ML-r²SCAN+rVV10 predicts that Cs₃In₄B₄N₄ (No. 187) has a total DOS at the Fermi energy of 0.207 per eV per atom. ML-r²SCAN+rVV10 gives RbTmO₂ (101̄4) [R3̄m] on a LaRhO₃ (111) [Pnma] substrate a dipole potential step across the interface of -1.82 eV.